# Learned estimates of DFT results for known or invented materials

C8H10O3 (space group #18) was studied in ML-r²SCAN, where its r2SCAN-BTE orientationally averaged lattice thermal conductivity at room temperature in the isotopically pure limit equals 1.50 W m⁻¹ K⁻¹.
CdInAlTe4 (space group #82) was studied in ML-r²SCAN+rVV10, where its r2SCAN-BTE orientationally averaged lattice thermal conductivity at room temperature in the isotopically pure limit equals 3.22 W m⁻¹ K⁻¹.
Within ML-r²SCAN, CaSnGeO5 (space group #2) (temperature: 300) is found to have a r2SCAN-BTE orientationally averaged lattice thermal conductivity at room temperature in the isotopically pure limit of 2.99 W m⁻¹ K⁻¹.
Within ML-r²SCAN+rVV10, Ag2HgSnTe2S2 (space group P21/c) (temperature: 300) is found to have a r2SCAN-BTE orientationally averaged lattice thermal conductivity at room temperature in the isotopically pure limit of 0.301 W m⁻¹ K⁻¹.
Within ML-r²SCAN, SrAl2P2 (space group #194) (temperature: 300) is found to have a r2SCAN-BTE orientationally averaged lattice thermal conductivity at room temperature in the isotopically pure limit of 14.0 W m⁻¹ K⁻¹.
LaGaSe2 (space group #76) (at T = 300 K) was studied in ML-r²SCAN+rVV10, where its phonon thermal conductivity of the isotopically pure crystal equals 1.62 W m⁻¹ K⁻¹.
Ba3CaS4 (space group Cmmm) (at 300 K) was studied in ML-r²SCAN+rVV10, where its phonon thermal conductivity of the isotopically pure crystal equals 3.8 W m⁻¹ K⁻¹.
Cd3IrO6 (space group #148) was studied in ML-r²SCAN+rVV10, where its r2SCAN-BTE orientationally averaged lattice thermal conductivity at room temperature in the isotopically pure limit equals 3.8 W m⁻¹ K⁻¹.